the R-3m CuAlO2(01-12)/I4mm Pb2ZrTiO6(110) [perovskite (100)] heterojunction was studied in ML-r2SCAN+rVV10 with HSE06 band edges, where its Ev(CuAlO2) - Ev(Pb2ZrTiO6) equals 1.33 eV.
Within ML-r2SCAN+rVV10 with HSE06 band edges, Pnma Ba3GeO(010) on I-42d CuGaSe2(110) is found to have an Ev(Ba3GeO) - Ev(CuGaSe2) of 0.93 eV.
Within ML-r2SCAN+rVV10 with HSE06 band edges, the R-3m KLaS2(10-14)/Pmc2_1 AlInN2(100) [wurtzite (11-20)] heterojunction is found to have an Ev(KLaS2) - Ev(AlInN2) of -0.68 eV.
Within ML-r2SCAN+rVV10 with HSE06 band edges, the P6_3/m Sr3GaN3(0001)/P4_2/mmc PtS(101) heterojunction is found to have an Ev(Sr3GaN3) - Ev(PtS) of -0.62 eV.
Within ML-r2SCAN+rVV10 with HSE06 band edges, the F-43m CdSe(110)/R-3m RbSmO2(10-14) heterojunction (remark: 4f levels left out) is found to have an Ev(CdSe) - Ev(RbSmO2) of 0.41 eV.
the P4/nmm TmOI(001)/P4_2/mnm SnO2(100) heterojunction was studied in ML-r2SCAN+rVV10 with HSE06 band edges (remark: 4f levels left out), where its Ev(TmOI) - Ev(SnO2) equals 2.43 eV.
Within ML-r2SCAN+rVV10 with HSE06 band edges, I41/a BaMoO4(001) on Pnma YF3(010) is found to have an Ev(BaMoO4) - Ev(YF3) of 2.16 eV.
P4/nmm NaMgAs(001) on R-3m Al4C3(0001) was studied in ML-r2SCAN+rVV10 with HSE06 band edges, where its Ev(NaMgAs) - Ev(Al4C3) equals 0.40 eV.
Pc Ag2ZnSiO4(010) on I-42d AgAlTe2(101), fit 2 was studied in ML-r2SCAN+rVV10 with HSE06 band edges, where its Ev(Ag2ZnSiO4) - Ev(AgAlTe2) equals -1.47 eV.
the R-3m CuCrO2(1-102)/P-3m1 CaMg2N2(0001) heterojunction was studied in ML-r2SCAN+rVV10 with HSE06 band edges, where its Ev(CuCrO2) - Ev(CaMg2N2) equals -0.65 eV.
the P4/nmm CaHCl(001)/C2/m Al2O3(100) heterojunction was studied in ML-r2SCAN+rVV10 with HSE06 band edges, where its Ev(CaHCl) - Ev(Al2O3) equals 0.31 eV.
Within ML-r2SCAN+rVV10 with HSE06 band edges, P-3m1 HfSe2(0001) on Cmcm Sr2Ta2O7(010) is found to have an Ev(HfSe2) - Ev(Sr2Ta2O7) of 1.41 eV.
Within ML-r2SCAN+rVV10 with HSE06 band edges, the R-3 La4Ti3O12(01-12)/I-42d CuInSe2(110) heterojunction, fit 2 is found to have an Ev(La4Ti3O12) - Ev(CuInSe2) of -2.44 eV.
Within ML-r2SCAN+rVV10 with HSE06 band edges, the Fm-3m LiF(100)/Pnma LaRhO3(100) heterojunction is found to have an Ev(LiF) - Ev(LaRhO3) of -4.25 eV.
Within ML-r2SCAN+rVV10 with HSE06 band edges, P63/mmc CuAlO2(10-10) on P4/nmm LiOH(001) is found to have an Ev(CuAlO2) - Ev(LiOH) of 1.44 eV.
the R3m MoS2(0001)/R-3m KNdS2(10-14) heterojunction was studied in ML-r2SCAN+rVV10 with HSE06 band edges (remark: 4f levels left out), where its Ev(MoS2) - Ev(KNdS2) equals -0.03 eV.
Within ML-r2SCAN+rVV10 with HSE06 band edges, R-3m KPrS2(10-14) on Fd-3m ZnGa2O4(100) (remark: 4f levels left out) is found to have an Ev(KPrS2) - Ev(ZnGa2O4) of 2.07 eV.
the Fd-3m ZnRh2O4(111)/F-43m GaAs(110) heterojunction was studied in ML-r2SCAN+rVV10 with HSE06 band edges, where its Ev(ZnRh2O4) - Ev(GaAs) equals -1.00 eV.
Within ML-r2SCAN+rVV10 with HSE06 band edges, the F-43m InP(111)B/Fd-3m Ge(111) heterojunction is found to have an Ev(InP) - Ev(Ge) of -0.85 eV.
Within ML-r2SCAN+rVV10 with HSE06 band edges, Pa-3 MgSe2(110) on P63/mmc WS2(0001) is found to have an Ev(MgSe2) - Ev(WS2) of -0.34 eV.
the Fm-3m ThO2(111)/Pnma BaCu2S2(101) heterojunction was studied in ML-r2SCAN+rVV10 with HSE06 band edges, where its Ev(ThO2) - Ev(BaCu2S2) equals -2.76 eV.
Within ML-r2SCAN+rVV10 with HSE06 band edges, the P6_3/m Si3N4(0001)/P-3m1 MgAl2C2(0001) heterojunction is found to have an Ev(Si3N4) - Ev(MgAl2C2) of -1.26 eV.
F-43m GaSb(110) on P63/mmc InSe(0001) was studied in ML-r2SCAN+rVV10 with HSE06 band edges, where its Ev(GaSb) - Ev(InSe) equals 1.06 eV.
Within ML-r2SCAN+rVV10 with HSE06 band edges, the Cmcm DyCl3(001)/Fm-3m CsF(100) heterojunction (remark: 4f levels left out) is found to have an Ev(DyCl3) - Ev(CsF) of -1.56 eV.
Within ML-r2SCAN+rVV10 with HSE06 band edges, the Fm-3m NaCl(110)/Fdd2 Ag2O3(110) heterojunction is found to have an Ev(NaCl) - Ev(Ag2O3) of -0.63 eV.
Within ML-r2SCAN+rVV10 with HSE06 band edges, P4/nmm SrTiN2(001) on Fd-3m Si(110), fit 2 is found to have an Ev(SrTiN2) - Ev(Si) of -0.03 eV.
Within ML-r2SCAN+rVV10 with HSE06 band edges, the Pnna BiNbO4(100)/P6_3/mmc MoTe2(0001) heterojunction is found to have an Ev(BiNbO4) - Ev(MoTe2) of -2.29 eV.
Within ML-r2SCAN+rVV10 with HSE06 band edges, the P3_121 AlPO4(10-10)/R-3c AlF3(11-20) heterojunction is found to have an Ev(AlPO4) - Ev(AlF3) of 1.77 eV.
Within ML-r2SCAN+rVV10 with HSE06 band edges, the Pnma MoO3(100)/R-3m Sr2NI(0001) heterojunction is found to have an Ev(MoO3) - Ev(Sr2NI) of -2.15 eV.
the Fm-3m CaF2(111)/P6_3/m Ba4Ta2O9(10-10) heterojunction was studied in ML-r2SCAN+rVV10 with HSE06 band edges, where its Ev(CaF2) - Ev(Ba4Ta2O9) equals -4.24 eV.
Within ML-r2SCAN+rVV10 with HSE06 band edges, the Pca2_1 PtGeSe(010)/F-43m YNiBi(100) heterojunction is found to have an Ev(PtGeSe) - Ev(YNiBi) of -0.62 eV.
Within ML-r2SCAN+rVV10 with HSE06 band edges, the Cmce Ba5Sb4(100)/P-4m2 InGaSb2(100) [zincblende (110)] heterojunction is found to have an Ev(Ba5Sb4) - Ev(InGaSb2) of -0.33 eV.